# ML estimates for materials that may not exist

At the ML-r2SCAN+rVV10 with HSE06 band edges level, Gd on Hg's site in MgHgZn2Se4 (I-42m) (in the growth that favours it most) (remark: further charges may be stable) shows a formation energy with Fermi level in mid gap of 0.99 eV.